crystal; symmetry; case; theory; remark; ionization energy [eV]
CdNb2O6(010) surface; No. 12; from the bulk band edges; ML-DFT-HSE06; -; 8.03
O7P2Rb2Zn(100) surface; No. 136; from the bulk band edges; ML-DFT-HSE06; -; 7.31
Ag3K8O24Pu3Sr2(111) surface; No. 229; from the bulk band edges; ML-DFT-HSE06; -; 5.33
Al2La3N7W(001) surface; No. 11; from the bulk band edges; ML-DFT-r2SCAN; -; 4.47
Hf2GeN4; Imma; (121) surface, from the bulk band edges; ML-DFT-r2SCAN; -; 4.94
Cr2O8SiTe(010) surface; No. 65; from the bulk band edges; ML-DFT-HSE06; -; 8.16
Cd2HgTe3(010) surface; No. 9; from the bulk band edges; ML-r²SCAN+rVV10; -; 5.39
Ca3GeO(001) surface; No. 140; from the bulk band edges; ML-DFT-HSE06; -; 2.06
GdO4V(001) surface; No. 14; from the bulk band edges; ML-DFT-HSE06; -; 8.88
CuO4Se(021) surface; No. 15; from the bulk band edges; ML-DFT-HSE06; -; 9.35
AlBO3(01-12) surface; No. 167; from the bulk band edges; ML-DFT-r2SCAN; -; 8.88
Cd2Hg2MgTe5(100) surface; No. 119; from the bulk band edges; ML-DFT-HSE06; -; 5.55
GaInMnO4(110) surface; No. 74; from the bulk band edges; ML-DFT-HSE06; -; 5.44
MgN6(001) surface; No. 70; from the bulk band edges; ML-DFT-r2SCAN; -; 7.55
F8Mn2Zr(131) surface; No. 12; from the bulk band edges; ML-DFT-HSE06; -; 7.98
CaSO4·H2O(100) surface; No. 15; from the bulk band edges; ML-DFT-HSE06; -; 8.55
ClErO3Se(201) surface; No. 62; from the bulk band edges; ML-DFT-r2SCAN; 4f levels left out; 7.79
Cs2F7Pa(001) surface; No. 15; from the bulk band edges; ML-DFT-HSE06; -; 9.35
C10H17N3O5(1-11) surface; No. 2; from the bulk band edges; ML-r²SCAN+rVV10; -; 5.99
CuS2Sc(1-20) surface; No. 2; from the bulk band edges; ML-r²SCAN+rVV10; -; 5.16
AgAsF6(01-12) surface; No. 148; from the bulk band edges; ML-DFT-r2SCAN; -; 8.13
AgF2H(010) surface; No. 58; from the bulk band edges; ML-DFT-r2SCAN; -; 6.81
CsSi; I-42m; (103) surface, from the bulk band edges; ML-DFT-r2SCAN; -; 2.15
In3GaO6; R-3; (01-12) surface, from the bulk band edges; ML-DFT-HSE06; -; 7.11
CCa4N4(001) surface; No. 62; from the bulk band edges; ML-DFT-HSE06; -; 2.29
MnS4Sc2(010) surface; No. 12; from the bulk band edges; ML-DFT-HSE06; -; 5.89
LiYSeS; R3m; (0001) surface, from the bulk band edges; ML-DFT-r2SCAN; -; 4.65
KNbO16Sn3Tl14(010) surface; No. 2; from the bulk band edges; ML-DFT-HSE06; -; 4.63
AlMoO4(201) surface; No. 65; from the bulk band edges; ML-r²SCAN+U; -; 6.97
Ba2CoO4(112) surface; No. 63; from the bulk band edges; ML-DFT-HSE06; -; 5.40
Cs2CrO4; Pnma; (001) surface, from the bulk band edges; ML-DFT-HSE06; -; 6.37
AlO6Sc3(11-20) surface; No. 148; from the bulk band edges; ML-DFT-HSE06; -; 6.30